amorphous Si89La11 oxynitride with 18% N | ML-DFT-HSE06 (remark: a learned potential made the glass) | predicted bandgap energy with band tails included: 4.73 eV
Al2O3-La2O3-SiO2-HfO2 glass (molar ratio 42.7:39.1:12.7:5.5) | ML-DFT-HSE06 (remark: a learned potential made the glass) | predicted bandgap energy with band tails included: 5.29 eV
Ta2O5-SiO2 glass (molar ratio 36.1:63.9) | ML-DFT-r2SCAN (remark: a learned potential made the glass) | predicted bandgap energy with band tails included: 3.95 eV
amorphous Si72La15Al13 oxynitride with 12% N | ML-DFT-HSE06 (remark: a learned potential made the glass) | predicted bandgap energy with band tails included: 4.88 eV
Si0.53La0.47O1.44N0.22 glass | ML-DFT-r2SCAN (remark: a learned potential made the glass) | predicted bandgap energy with band tails included: 3.72 eV
Si0.83Mg0.1Ti0.07O0.97N0.62 glass | ML-DFT-r2SCAN (remark: a learned potential made the glass) | predicted bandgap energy with band tails included: 2.10 eV
Y2O3-MgO-TiO2-SiO2 glass (molar ratio 29.9:35.1:22.1:13) | ML-DFT-HSE06 (remark: a learned potential made the glass) | predicted bandgap energy with band tails included: 4.67 eV
amorphous As90Y10 oxide | ML-DFT-HSE06 (remark: a learned potential made the glass) | predicted bandgap energy with band tails included: 4.42 eV
Si0.91Mg0.09O1.44N0.32 glass | ML-DFT-r2SCAN (remark: a learned potential made the glass) | predicted bandgap energy with band tails included: 3.93 eV
amorphous Al39La36Sb21Ti4 oxide | ML-DFT-r2SCAN (remark: a learned potential made the glass) | predicted bandgap energy with band tails included: 3.64 eV
Se45As34Si12S9 glass | ML-DFT-HSE06 (remark: a learned potential made the glass) | predicted Eg (without band tails): 2.42 eV
Se37Sb29S26Ga8 glass | ML-r2SCAN+D3 (remark: a learned potential made the glass) | predicted Eg (without band tails): 1.43 eV
In33Sb27S27Se13 glass | ML-DFT-HSE06 (remark: a learned potential made the glass) | predicted Eg (without band tails): 1.64 eV
amorphous Ge5Sb11Se59S25 | ML-r2SCAN+D3 (remark: a learned potential made the glass) | predicted Eg (without band tails): 1.51 eV
Y2O3-TiO2-SiO2 glass (molar ratio 53.8:35.4:10.8) | ML-DFT-r2SCAN (remark: a learned potential made the glass) | predicted bandgap energy with band tails included: 3.55 eV
Si0.63Ti0.13Al0.13Sc0.11O1.72N0.11 glass | ML-DFT-r2SCAN (remark: a learned potential made the glass) | predicted bandgap energy with band tails included: 2.82 eV
amorphous Ge33Se67 | ML-r2SCAN+D3 (remark: a learned potential made the glass) | predicted Eg (without band tails): 1.65 eV
Sc2O3-SiO2-La2O3 glass (molar ratio 54.6:31.9:13.4) | ML-DFT-r2SCAN (remark: a learned potential made the glass) | predicted bandgap energy with band tails included: 4.19 eV
amorphous Se55La45 oxynitride with 30% N | ML-DFT-r2SCAN (remark: a learned potential made the glass) | predicted bandgap energy with band tails included: 2.54 eV
La2O3-SiO2-SrO glass (molar ratio 28.2:41:30.8) | ML-DFT-HSE06 (remark: a learned potential made the glass) | predicted bandgap energy with band tails included: 5.24 eV
Si53Ge24Se23 glass | ML-DFT-HSE06 (remark: a learned potential made the glass) | predicted Eg (without band tails): 1.88 eV
amorphous Sb55Ti45 oxide | ML-DFT-r2SCAN (remark: a learned potential made the glass) | predicted bandgap energy with band tails included: 2.71 eV
As31Sb20Se19Te16Ge14 glass | ML-DFT-HSE06 (remark: a learned potential made the glass) | predicted Eg (without band tails): 1.47 eV
Si0.55Mg0.3Sc0.15O0.83N0.53 glass | ML-DFT-r2SCAN (remark: a learned potential made the glass) | predicted bandgap energy with band tails included: 3.13 eV
Te71Si18As11 glass | ML-DFT-HSE06 (remark: a learned potential made the glass) | predicted Eg (without band tails): 1.50 eV
amorphous Sr56La35As9 oxide | ML-DFT-r2SCAN (remark: a learned potential made the glass) | predicted bandgap energy with band tails included: 3.12 eV
Se76Ge17Te7 glass | ML-DFT-HSE06 (remark: a learned potential made the glass) | predicted Eg (without band tails): 2.20 eV
amorphous As50Mg50 oxide | ML-DFT-r2SCAN (remark: a learned potential made the glass) | predicted bandgap energy with band tails included: 3.47 eV
Si0.62Mg0.3Y0.08O0.9N0.51 glass | ML-DFT-r2SCAN (remark: a learned potential made the glass) | predicted bandgap energy with band tails included: 3.43 eV
Y0.78Al0.22O0.75N0.5 glass | ML-DFT-r2SCAN (remark: a learned potential made the glass) | predicted bandgap energy with band tails included: 2.64 eV
Ta0.51Si0.44Y0.05O2.04N0.13 glass | ML-DFT-HSE06 (remark: a learned potential made the glass) | predicted bandgap energy with band tails included: 4.32 eV
Si0.67Mg0.24Sc0.09O1.38N0.22 glass | ML-DFT-r2SCAN (remark: a learned potential made the glass) | predicted bandgap energy with band tails included: 3.59 eV